Machine-learning estimates for real and hypothetical materials (not first-principles results).

SbPuS₃ (space group Cmcm) by ML-r²SCAN → CBM effective mass 6.0 m_e
interface of ZnSeTe (Te fraction 0.1875) with InGaAs (In fraction 0.5625) on a (001) InP substrate by ML-HSE06 + spin-orbit coupling (remark: this method failed a lab check) → valence band offset Ev(first layer) − Ev(second layer) -0.53 eV